Machine-learning estimates, not calculations

I4/mcm Mo5Ge3(110) on P3121 AlAsO4(10-12) by ML-estimated r2SCAN+rVV10 (remark: this method failed a lab check: work of separation) -> work of separation 2.9 J/m^2
hexagonal ZnS(10-10) [4H polytype]/cubic Cs2PbCl6(111) junction by ML-estimated r2SCAN+rVV10 -> work of separation 0.5 J/m^2
tetragonal Nb5Te4(100)/cubic FeRh(110) junction by ML-estimated r2SCAN+rVV10 -> work of separation 1 J/m^2
tetragonal Sn(110)/rhombohedral PdCoO2(01-12) junction by ML-estimated r2SCAN+rVV10 -> work of separation 1.5 J/m^2
hexagonal Tc(0001)/ε-Cu15Si4(110) junction by ML-estimated r2SCAN+rVV10 -> work of separation 3.8 J/m^2
P4/mbm Hf3Ge2(110) on P63/mmc Tc(10-11) by ML-estimated r2SCAN+rVV10 -> work of separation 5 J/m^2
orthorhombic Mo2C(010)/rhombohedral NiS(02-21) junction by ML-estimated r2SCAN+rVV10 -> work of separation 3.2 J/m^2
orthorhombic Y3Ge5(001)/cubic Ca(100) junction by ML-estimated r2SCAN+rVV10 -> work of separation 1.9 J/m^2
hexagonal Co(0001)/orthorhombic Cu2SnTe3(121) junction by ML-estimated r2SCAN+rVV10 -> work of separation 1.8 J/m^2
P6/mmm TiB2(10-12) on P63/mmc MnSb(10-10) by ML-estimated r2SCAN+rVV10 -> work of separation 2.3 J/m^2
zircon-type CaCrO4(101)/tetragonal AlGaAs2(100) [zincblende (110)] junction by ML-estimated r2SCAN+rVV10 -> work of separation 0.9 J/m^2
cubic MgPd(110)/orthorhombic ScSi(111) junction by ML-estimated r2SCAN+rVV10 -> work of separation 2.3 J/m^2
orthorhombic HfSi(001)/hexagonal V2AlC(0001) junction by ML-estimated r2SCAN+rVV10 -> work of separation 4.1 J/m^2
rosiaite-type PbSb2O6(10-12)/cubic Ca3SnO(110) junction by ML-estimated r2SCAN+rVV10 -> work of separation 2.5 J/m^2
La(111) on C(110) (diamond structure) by ML-estimated r2SCAN+rVV10 (remark: this method failed its lab check) -> work of separation 3.9 J/m^2
tetragonal SnO2(100)/hexagonal GaS(0001) junction by ML-estimated r2SCAN+rVV10 -> work of separation 0.3 J/m^2